Predictions of a model fitted to DFT for real and hypothetical materials (not simulated directly):

Q: What does ML-DFT (r2SCAN) give for Ca4Pt3Ir16 (Pmm2)?
A: The predicted energy band gap is 0.00 eV.

Task: estimate the ML-r2SCAN with HSE06 band edges result for the N_O defect in ZrK2Si3O9 (#176) (remark: further charges may be stable).
Answer: (0/−) CTL above the VBM 2.75 eV

Q: What does ML-DFT (r2SCAN) give for ScCu deposited on gallium antimonide (110)?
A: The interface energy per unit area is -0.61 J m⁻².

Q: What does ML-DFT (r2SCAN) give for Pt6WMg (#123)?
A: The ħω_p is 2.56 eV.

Q: What does ML-r2SCAN+rVV10 give for a stack of two TaReTe4 monolayers (remark: this method failed a lab check)?
A: The work of separation W_sep is 0.347 J m⁻².

Q: What does ML-DFT (r2SCAN) give for Y2ZrCu8Si (P2/m)?
A: The predicted energy band gap is 0.00 eV.

Task: estimate the ML-r2SCAN+rVV10 with HSE06 band edges result for yttrium monosilicide (010) [Cmcm]/rubidium chloride (100) [Fm-3m] (remark: this method failed a lab check).
Answer: Schottky barrier Φn 0.45 eV

Task: estimate the ML-r2SCAN+rVV10 result for TiZnLiNaO4 (#82).
Answer: formation energy from the elements -2.46 eV/atom

Task: estimate the ML-r2SCAN+U result for Li2NOF4 (#63).
Answer: formation energy from the elements -1.91 eV/atom

Task: estimate the ML model of the study of adsorption in HSE06+D4 (starting from r2SCAN's structures) result for the (30-1) surface of HfPdAu (C2/m).
Answer: E_ads of OH (HSE06+D4) -1.74 eV

Task: estimate the ML-r2SCAN with HSE06 band edges result for the C_N defect in Al3YN4 (#8) (remark: further charges may be stable).
Answer: (0/−) CTL above the VBM 1.58 eV

Q: What does ML-r2SCAN with HSE06 band edges give for Sc5Si3 on β-Ga2O3(010) (remark: this method failed a lab check)?
A: The Schottky barrier Φn is 0.06 eV.